Surrogate-model predictions

Formula & Method & Remark & Work of separation [J/m2] \\
\hline
P63/mmc Be(0001) on P63/mmc Nb2AlC(0001) & ML-predicted r2SCAN+rVV10 & - & 4.6 \\
Im-3m Na(110) on P-3m1 Ta2C(0001) & ML-predicted r2SCAN+rVV10 & - & 1.4 \\
tetragonal ZrO$_{2}$(100)/Si$_{2}$N$_{2}$O(110) junction & ML-predicted r2SCAN+rVV10 & - & 2.5 \\
Sr$_{2}$SnS$_{4}$(100)/CuCl(110) junction & ML-predicted r2SCAN+rVV10 & - & 0.6 \\
fcc Co(100)/Sr$_{2}$Ru$_{3}$O$_{10}$(10$\bar{1}$) junction & ML-predicted r2SCAN+rVV10 & - & 3.2 \\
NbP(001)/TaN(10$\bar{1}$1) (P$\bar{6}$2m) junction & ML-predicted r2SCAN+rVV10 & - & 3.8 \\
NbAs(001)/NdGa$_{2}$(10$\bar{1}$1) junction & ML-predicted r2SCAN+rVV10 & - & 3.2 \\
Sn(100) bonded to YF$_{3}$(111) & ML-predicted r2SCAN+rVV10 & this method failed a lab check: a work of adhesion's change between two substrates & 0.3 \\
AlSb(110)/KCl(100) junction & ML-predicted r2SCAN+rVV10 & - & 0.2 \\
Hf$_{5}$Te$_{4}$(100)/Cr$_{3}$Si(110) junction & ML-predicted r2SCAN+rVV10 & - & 2.8 \\
LaPd$_{3}$(100)/KF(100) junction & ML-predicted r2SCAN+rVV10 & this method failed a lab check: work of separation & 0.5 \\
Pd$_{2}$B(110)/MgTe$_{2}$(100) junction & ML-predicted r2SCAN+rVV10 & this method failed a lab check: work of separation & 1.2 \\
Ta$_{3}$Al$_{2}$C(110)/LaMg(110) junction & ML-predicted r2SCAN+rVV10 & - & 2.8 \\
TiW(110) [bcc (110)]/LuMg(100) junction & ML-predicted r2SCAN+rVV10 & - & 3 \\
BaSrTi$_{2}$O$_{6}$(110) [perovskite (100)]/orthorhombic SrZrO$_{3}$(101) junction & ML-predicted r2SCAN+rVV10 & - & 3 \\
Pb$_{2}$ZrTiO$_{6}$(110) [perovskite (100)]/CsAu(110) junction & ML-predicted r2SCAN+rVV10 & - & 0.8 \\
RbBr(110)/LaFeO$_{3}$(100) junction & ML-predicted r2SCAN+rVV10 & - & 0.4 \\
YCu$_{5}$(11$\bar{2}$1)/Fe(110) junction & ML-predicted r2SCAN+rVV10 & - & 3.5 \\
Bi$_{2}$Ru$_{2}$O$_{7}$(111)/TbVO$_{4}$(100) junction & ML-predicted r2SCAN+rVV10 & this method failed a lab check: work of separation & 1.2 \\
P63/mmc Sm(0001) on Pm-3m FeNi3(110) & ML-predicted r2SCAN+rVV10 & - & 3.7 \\
tetragonal MoO$_{2}$(101)/LaBO$_{3}$(011) junction & ML-predicted r2SCAN+rVV10 & this method failed a lab check: work of separation & 1.4 \\
Pd(100)/InAs(110) junction & ML-predicted r2SCAN+rVV10 & this method failed a lab check: work of separation & 2.7 \\
C2/m TaTe2(20-1) on Im-3m Ta(110) & ML-predicted r2SCAN+rVV10 & - & 1.9 \\
W$_{2}$B(001)/PdAs$_{2}$(100) junction & ML-predicted r2SCAN+rVV10 & - & 3.4 \\